Values estimated by a neural network for materials that may not exist (not simulated directly).

CdCuF4 (Cmc21), (110) surface, from the bulk band edges by ML-r²SCAN → ionization potential (IP) 6.83 eV
Rb4Na3Cr2WBr18(10-1) surface (P21), from the bulk band edges by ML-HSE06 → ionization potential (IP) 6.34 eV
Ca2AlTaO6(110) surface (C2/m), from the bulk band edges by ML-r²SCAN → ionization potential (IP) 5.09 eV
LaOCl(111) surface (P4/nmm), from the bulk band edges by ML-HSE06 → ionization potential (IP) 7.00 eV